Estimated by a model fitted to DFT

Calculations on a film of tetragonal titanium hydride (112) on trigonal Ni2In3(10-10) with estimated r2SCAN+rVV10 yield an ideal work of separation of 2.63 J m-2.

Calculations on a film of cubic trivanadium silicide (100) on monoclinic molybdenum dioxide (010) with estimated r2SCAN+rVV10 yield an ideal work of separation of 2.89 J m-2.

Calculations on a film of rhombohedral aluminum carbide (0001) on orthorhombic zinc chloride (110) with estimated r2SCAN+rVV10 yield an ideal work of separation of 0.48 J m-2.

Calculations on a film of trigonal lanthanum oxysulfide (0001) on rhombohedral La2GeI2(0001) with estimated r2SCAN+rVV10 yield an ideal work of separation of 0.24 J m-2.

With estimated r2SCAN+rVV10, we obtain for a film of monoclinic titanium monoxide (001) on cubic copper(I) iodide (110) (remark: this method failed a lab check: work of separation) an ideal work of separation of 1.11 J m-2.

Calculations on a film of cubic actinium dihydride (110) on tetragonal barium titanate (210) with estimated r2SCAN+rVV10 (remark: this method failed a lab check: work of separation) yield an ideal work of separation of 1.63 J m-2.

Calculations on the cobalt monosilicide (001)–yttrium(0001) interface with estimated r2SCAN+rVV10 (remark: this method has passed no lab check, and failed one on pairs that react) yield an ideal work of separation of 3.72 J m-2.

Calculations on Cmcm BaZnOS(110) on R-3m Th3N4(0001) with estimated r2SCAN+rVV10 yield an ideal work of separation of 1.66 J m-2.

With estimated r2SCAN+rVV10, we obtain for I41md NbP(103) on R-3c GaF3(01-12) (remark: this method failed a lab check: work of separation) an ideal work of separation of 0.57 J m-2.

With estimated r2SCAN+rVV10, we obtain for a film of cubic zinc selenide (110) on hexagonal potassium phosphide (10-10) an ideal work of separation of 0.38 J m-2.

With estimated r2SCAN+rVV10, we obtain for a film of cubic praseodymium hexaboride (111) on hexagonal Ti2GaC(0001) an ideal work of separation of 3.89 J m-2.

With estimated r2SCAN+rVV10, we obtain for the molybdenum trioxide (100)–platinum(001) interface (remark: this method failed a lab check: a work of adhesion's change between two substrates) an ideal work of separation of 0.81 J m-2.